ML-DFT (r2SCAN) gives Au$_3$Ni$_3$Si$_4$ (No. 139) a cohesive energy (E$_{coh}$) of 4.4 eV atom⁻¹.
ML-DFT (r2SCAN) gives Ir$_2$SrTi$_2$ (No. 26) a stiffness coefficient c$_{44}$ of 31 GPa.
ML-DFT (r2SCAN) gives the neutral point defect V$_\text{Se}$ in GeIn$_4$Se$_3$Sn$_3$ (No. 194) (selenium-rich environment) a net moment change of 0.0 μ_B.
ML-DFT (r2SCAN) gives Cs$_4$P$_2$S$_6$ (No. 12) (calculated at 300 K) a lattice component of thermal conductivity (κ$_l$) of 0.5 W m-1 K-1.